1. KNbO3/BaTi0.75Zr0.25O3 grown on Ba0.5Sr0.5Hf0.25Sn0.75O3(001): an ML model of a dielectric-dependent hybrid + spin-orbit coupling (remark: this method failed a lab check) hole barrier from KNbO3 into BaZr0.25Ti0.75O3 0.2 eV
2. KNbO3/AgSbO3 on Sr0.5Pb0.5Hf0.5Sn0.5O3(001): an ML model of a dielectric-dependent hybrid + spin-orbit coupling (remark: this method failed a lab check) hole barrier from KNbO3 into AgSbO3 -0.3 eV
3. Ca0.5Pb0.5Hf0.5Ti0.5O3/Pb0.5Ba0.5HfO3 grown on K0.5Ag0.5NbO3(001): an ML model of a dielectric-dependent hybrid + spin-orbit coupling (remark: this method failed a lab check) hole barrier from Ca0.5Pb0.5Hf0.5Ti0.5O3 into Ba0.5Pb0.5HfO3 0.6 eV
4. Bi0.5La0.5ScO3/SrTiO3 grown on Sr0.5Pb0.5TiO3(001): an ML model of a dielectric-dependent hybrid + spin-orbit coupling (remark: this method failed a lab check) hole barrier from La0.5Bi0.5ScO3 into SrTiO3 0.6 eV
5. CaGe0.5Sn0.5O3/NaSb0.5Ta0.5O3 grown on YLuO3(001): an ML model of a dielectric-dependent hybrid + spin-orbit coupling (remark: this method failed a lab check) hole barrier from CaSn0.5Ge0.5O3 into NaTa0.5Sb0.5O3 0.0 eV
6. La0.5Y0.5AlO3/LaAlO3 on SrTiO3(001): an ML model of a dielectric-dependent hybrid + spin-orbit coupling (remark: this method failed a lab check) hole barrier from La0.5Y0.5AlO3 into LaAlO3 -0.2 eV
7. CaGe0.25Ti0.75O3/LaLu0.25Al0.75O3 grown on SrTiO3(001): an ML model of a dielectric-dependent hybrid + spin-orbit coupling (remark: this method failed a lab check) hole barrier from CaTi0.75Ge0.25O3 into LaAl0.75Lu0.25O3 -0.3 eV
8. PbSnO3/KNb0.25Ta0.75O3 grown on BaTiO3(001): an ML model of a dielectric-dependent hybrid + spin-orbit coupling (remark: this method failed a lab check) hole barrier from PbSnO3 into KTa0.75Nb0.25O3 0.5 eV
9. KTaO3/Sr0.5Pb0.5ZrO3 on Ba0.5Sr0.5Hf0.5Ti0.5O3(001): an ML model of a dielectric-dependent hybrid + spin-orbit coupling (remark: this method failed a lab check) hole barrier from KTaO3 into Sr0.5Pb0.5ZrO3 -0.9 eV
10. β-In0.25Al0.75GaO3/β-Ga0.75Al1.25O3 grown on β-Ga2O3(001): an ML model of a dielectric-dependent hybrid + spin-orbit coupling (remark: this method failed a lab check) hole barrier from β-Al0.75In0.25GaO3 into β-Al1.25Ga0.75O3 0.2 eV
11. SrTiO3/LaLu0.75Sc0.25O3 grown on NdScO3(001): an ML model of a dielectric-dependent hybrid + spin-orbit coupling (remark: this method failed a lab check) hole barrier from SrTiO3 into LaSc0.25Lu0.75O3 -0.1 eV
12. β-Al1.25In0.25Ga0.5O3/β-Al2O3 grown on β-Al0.5Ga1.5O3(010): an ML model of a dielectric-dependent hybrid + spin-orbit coupling (remark: this method failed a lab check) hole barrier from β-Al1.25In0.25Ga0.5O3 into β-Al2O3 0.0 eV
13. β-Al0.5In0.25Ga1.25O3/β-In0.5Al1.5O3 grown on β-Al1.25Ga0.75O3(−201): an ML model of a dielectric-dependent hybrid + spin-orbit coupling (remark: this method failed a lab check) hole barrier from β-Al0.5In0.25Ga1.25O3 into β-Al1.5In0.5O3 0.2 eV
14. LaSc0.5Ga0.5O3/CaTi0.25Zr0.75O3 grown on KNbO3(001): an ML model of a dielectric-dependent hybrid + spin-orbit coupling (remark: this method failed a lab check) hole barrier from LaGa0.5Sc0.5O3 into CaZr0.75Ti0.25O3 0.3 eV
15. β-Sc2O3/β-In0.5Al0.5GaO3 grown on β-Al1.25Ga0.75O3(010): an ML model of a dielectric-dependent hybrid + spin-orbit coupling (remark: this method failed a lab check) hole barrier from β-Sc2O3 into β-Al0.5In0.5GaO3 -0.1 eV
16. LaScO3/KTa0.5Sb0.5O3 on KNbO3(001): an ML model of a dielectric-dependent hybrid + spin-orbit coupling (remark: this method failed a lab check) hole barrier from LaScO3 into KTa0.5Sb0.5O3 0.4 eV
17. β-Al0.75In0.5Ga0.75O3/β-Al0.25In0.5Ga1.25O3 grown on β-Al1.25In0.5Ga0.25O3(−201): an ML model of a dielectric-dependent hybrid + spin-orbit coupling (remark: this method failed a lab check) hole barrier from β-Al0.75In0.5Ga0.75O3 into β-Al0.25In0.5Ga1.25O3 -0.1 eV
18. PbTiO3/Ca0.5Sr0.5ZrO3 grown on La0.5Bi0.5Ga0.25Sc0.75O3(001): an ML model of a dielectric-dependent hybrid + spin-orbit coupling (remark: this method failed a lab check) hole barrier from PbTiO3 into Sr0.5Ca0.5ZrO3 1.6 eV
19. Ba0.5Sr0.5Hf0.5Ti0.5O3/CaSnO3 on BaSn0.5Ge0.5O3(001): an ML model of a dielectric-dependent hybrid + spin-orbit coupling (remark: this method failed a lab check) hole barrier from Ba0.5Sr0.5Hf0.5Ti0.5O3 into CaSnO3 0.6 eV
20. β-In0.5Ga1.5O3/β-Al0.5In0.5GaO3 on β-AlIn0.5Ga0.5O3(001): an ML model of a dielectric-dependent hybrid + spin-orbit coupling (remark: this method failed a lab check) hole barrier from β-In0.5Ga1.5O3 into β-Al0.5In0.5GaO3 -0.1 eV
21. Pb0.5Sr0.5TiO3/NaSbO3 grown on KTa0.75Nb0.25O3(001): an ML model of a dielectric-dependent hybrid + spin-orbit coupling (remark: this method failed a lab check) hole barrier from Sr0.5Pb0.5TiO3 into NaSbO3 1.6 eV
22. β-Al0.25In0.25Ga1.5O3/β-AlGa0.75In0.25O3 grown on β-Al0.5In0.25Ga1.25O3(−201): an ML model of a dielectric-dependent hybrid + spin-orbit coupling (remark: this method failed a lab check) hole barrier from β-Al0.25In0.25Ga1.5O3 into β-AlIn0.25Ga0.75O3 0.2 eV
23. AgNbO3/Ba0.5Ca0.5Zr0.25Hf0.75O3 grown on BaZrO3(001): an ML model of a dielectric-dependent hybrid + spin-orbit coupling (remark: this method failed a lab check) hole barrier from AgNbO3 into Ba0.5Ca0.5Zr0.25Hf0.75O3 1.2 eV
24. BiYO3/LaInO3 grown on BaSnO3(001): an ML model of a dielectric-dependent hybrid + spin-orbit coupling (remark: this method failed a lab check) hole barrier from BiYO3 into LaInO3 0.9 eV
25. PbTi0.5Zr0.5O3/LaScO3 grown on BiScO3(001): an ML model of a dielectric-dependent hybrid + spin-orbit coupling (remark: this method failed a lab check) hole barrier from PbZr0.5Ti0.5O3 into LaScO3 0.9 eV
26. YScO3/Ba0.5Sr0.5Zr0.25Sn0.75O3 on PbHf0.75Ti0.25O3(001): an ML model of a dielectric-dependent hybrid + spin-orbit coupling (remark: this method failed a lab check) hole barrier from YScO3 into Ba0.5Sr0.5Zr0.25Sn0.75O3 0.7 eV
27. Bi0.5La0.5LuO3/PbTiO3 grown on PbZr0.25Hf0.75O3(001): an ML model of a dielectric-dependent hybrid + spin-orbit coupling (remark: this method failed a lab check) hole barrier from La0.5Bi0.5LuO3 into PbTiO3 -0.2 eV
28. Y0.5La0.5ScO3/NaSbO3 grown on SrTiO3(001): an ML model of a dielectric-dependent hybrid + spin-orbit coupling (remark: this method failed a lab check) hole barrier from La0.5Y0.5ScO3 into NaSbO3 0.8 eV
29. β-Al1.25In0.5Ga0.25O3/β-AlIn0.5Ga0.5O3 on β-In0.25Ga1.75O3(010): an ML model of a dielectric-dependent hybrid + spin-orbit coupling (remark: this method failed a lab check) hole barrier from β-Al1.25In0.5Ga0.25O3 into β-AlIn0.5Ga0.5O3 -0.1 eV
30. β-In0.5Al0.5GaO3/β-Sc2O3 grown on β-Al0.25Ga1.75O3(010): an ML model of a dielectric-dependent hybrid + spin-orbit coupling (remark: this method failed a lab check) hole barrier from β-Al0.5In0.5GaO3 into β-Sc2O3 0.1 eV
31. CaHfO3/Ca0.5Pb0.5SnO3 on PrScO3(001): an ML model of a dielectric-dependent hybrid + spin-orbit coupling (remark: this method failed a lab check) hole barrier from CaHfO3 into Ca0.5Pb0.5SnO3 -1.1 eV
32. CaTi0.5Sn0.5O3/KNb0.25Ta0.75O3 grown on SrHf0.75Ti0.25O3(001): an ML model of a dielectric-dependent hybrid + spin-orbit coupling (remark: this method failed a lab check) hole barrier from CaSn0.5Ti0.5O3 into KTa0.75Nb0.25O3 -0.4 eV